# Estimates from a network trained on simulations for real and hypothetical materials (not calculations)

[ML-DFT (r2SCAN)] monoclinic C4H6K2MoO11 (space group P21): hole mass = 27.8 m0
[ML-r²SCAN+rVV10] melt-quenched amorphous hafnium silicon barium oxide (Hf0.58Si0.22Ba0.2O1.8) (remark: a learned potential made the glass): elastic modulus = 90 GPa
[ML-r²SCAN+rVV10] (001)-oriented monoclinic BiCuSe2 surface (space group P2/m): ionisation energy = 5.23 eV
[ML-r²SCAN+rVV10] melt-quenched amorphous gallium zinc hafnium oxide (Ga0.48Zn0.42Hf0.1O1.34) (remark: a learned potential made the glass): elastic modulus = 105 GPa
[ML-r²SCAN+U] trigonal RbNiCr2O8 (space group P-3): hole mass = 5.0 m0
[ML-hybrid DFT (HSE06)] AgCuCdSiTe4 (space group I-4), Pm on Cd's site (remark: further charges may be stable; 4f levels left out): donor level (+1/0) above Ev = 1.09 eV
[ML-DFT (r2SCAN)] hexagonal Ti2Al5Cu15Si3 (space group P63mc): shear modulus G = 74 GPa
[ML-DFT (r2SCAN)] Fe2HfSi (space group P42/m): shear modulus G = 89 GPa